compound, space group, theory, result
wurtz-stannite SnCdLi2S4, -, ML-r2SCAN shifted to the HSE06 gap, predicted offset of the absorption onset above the band gap 0.062 eV
GaSr2Si2, C2/m, ML-DFT-r2SCAN, elastic stiffness constant C44 37.3 GPa
Bi4P2O11, P-1, ML-DFT-r2SCAN, TD 300 K
La4Sb24Mo8F9, Pmma, ML-r2SCAN+rVV10, CIE L* 73.7